Machine-learning estimates for known or invented materials:

ML-r²SCAN with HSE06's shift run on a-GeAsP (atomic ratio Ge:As:P = 69:17:14) (remark: a learned potential made the glass; this method failed a lab check) finished: predicted Tauc gap = 0.49 eV
ML-r²SCAN+U run on K3NaFe2O8 in P4/mmm, at 300 K finished: monoisotopic lattice thermal conductivity = 0.97 W/(m·K)
ML-r²SCAN run on trigonal Ba3CaSb2O6 in No. 164 finished: plasma frequency ωp = 2.12 eV
ML-r²SCAN run on ivsite (Na3(HSO4)(SO4)) finished: electron band mass = 0.56 m_0
ML-HSE06 run on a-SnSe (atomic ratio Sn:Se = 29:71) (remark: a learned potential made the glass) finished: predicted gap without tail states = 1.67 eV
ML-r²SCAN run on rhombohedral MgSr2Ag9 in No. 166 finished: plasma frequency ωp = 4.81 eV
ML-r²SCAN+U and HSE06 run on hexagonal Sr2FeCrO5 in No. 187 finished: ion-clamped dielectric constant = 4.44
ML-r²SCAN+rVV10 run on GeSi3H2Br2 in Pm finished: hole mass = 0.52 m_0
ML-r²SCAN+rVV10 run on rhombohedral SrGeTe3 (0001) in No. 148 finished: IP = 5.84 eV
ML-r²SCAN+rVV10 run on rhombohedral MgCdSe2 in No. 160 finished: average linear thermal expansion coefficient at 300 K = 4.3 ppm/K
ML-r²SCAN+rVV10 run on K(110) on MgO(110) (rock salt structure) (remark: this method failed a lab check) finished: ideal work of separation = 0.81 J/m2
ML-r²SCAN run on Y3PdZn8 in R3m finished: enthalpy of formation = -0.41 eV per atom
ML-r²SCAN with HSE06 band edges run on Na3AgO2 in Ibam, Zn on Na's site (remark: further charges may be stable) finished: (+/0) defect level above the top of the valence band = 1.99 eV
ML-r²SCAN run on tetragonal CuMg2GaSe4 in No. 121, 300 K finished: monoisotopic lattice thermal conductivity = 6.1 W/(m·K)
ML-r²SCAN run on largely disordered HfPt electrode on a-Al2O3 (remark: a learned potential made the glass; this method failed a lab check) finished: effective gate work function φm,eff = 3.80 eV
ML-r²SCAN+rVV10 run on a-Zr–Al–Ge–O (20.6 at.% Zr, 13.5 at.% Al, 1.4 at.% Ge and 64.4 at.% O) (remark: a learned potential made the glass) finished: modulus of elasticity in tension = 142 GPa
ML-r²SCAN+rVV10 with HSE06 band edges run on cubic YP(100)/orthorhombic AlGaN2(100) [wurtzite (11-20)] (remark: this method failed a lab check) finished: electron injection barrier = 1.98 eV
ML-r²SCAN run on SrBi3(AsO3)4 in R32 (remark: without LO-TO splitting) finished: highest-frequency Γ mode without LO–TO splitting = 762 cm-1
ML-r²SCAN+rVV10 run on amorphous Si70Sb16Al14 oxide (remark: a learned potential made the glass) finished: ΔEf = -2.73 eV per atom
ML-DD-RSH-CAM with spin-orbit coupling run on Ag2AlInO4 in C2/m finished: predicted electronic band gap = 2.96 eV
ML-r²SCAN+rVV10 run on rhombohedral BiGaO3 in No. 148, neutral Bi-site vacancy, at the Bi-rich extreme finished: E_f = 5.92 eV
ML-HSE06+D3 run on rhombohedral PdSn11Se24 in No. 148 finished: predicted electronic band gap = 0.74 eV
ML-r²SCAN run on orthorhombic IrGa (110) in No. 58 finished: workfunction = 4.82 eV
ML-r²SCAN run on RuTi on amorphous HfSiO4 with 7 O/nm² between them (remark: a learned potential made the glass) finished: unrelaxed interfacial separation energy per unit area = 2.26 J/m2